Approximate values: calculated results with some random noise added.

Note that the approximate r²SCAN metastable transition level above valence band (0/-1) for Si on Hf's site next to Si on Hf's site in monoclinic HfO2 (P21/c) is 4.24 eV.
At the approximate HSE06 level, the binding energy (positive if they attract) (Fermi level at mid-gap) for Be on C's site next to S on C's site in C (Fd-3m) is about 6.04 eV.
Here the binding energy (positive if they attract) (between neutral defects) for the Sr_Hf–Ta_Hf pair in HfO₂ (Pca2₁) is given by approximate HSE06 as about 3.3 eV.
Note on the La_Zr–Mg_Zr pair in baddeleyite (ZrO₂) (remark: the host may rearrange around La_Zr–Mg_Zr(0); the host may rearrange around La_Zr–Mg_Zr(-1)): transition level below conduction band (0/-1) with approximate HSE06 is 4.27 eV.
System: Mg on Al's site next to N on O's site in theta-Al2O3 (C2/m); functional: approximate r²SCAN; binding energy (positive if they attract) (Mg_Al(-1) + N_O(+1) → Mg_Al–N_O(0)): 0.27 eV.
The transition level below conduction band (+1/0) for the Si_C–Si_C pair in 4H-SiC, according to approximate HSE06, is 1.86 eV.
Here the segregation energy (from the interior of Al0.25Ga0.75As) for the B-on-Al or B-on-Ga substitutional defect at the interface of Al₀.₂₅Ga₀.₇₅As on (001) GaAs (2D concentration of 1.56×10¹⁴ atoms per cm²) is given by approximate HSE06 as about 0.0 eV.
Approximate HSE06 predicts the binding energy (positive if they attract) (between neutral defects) for Be on Ga's site next to Sc on Ga's site in wurtzite GaN (P63mc) to be about -0.04 eV.
For reference, the approximate HSE06 metastable transition level above valence band (+4/+3) for the N_O–Hᵢ pair in rhombohedral LaAlO₃ is 0.79 eV.
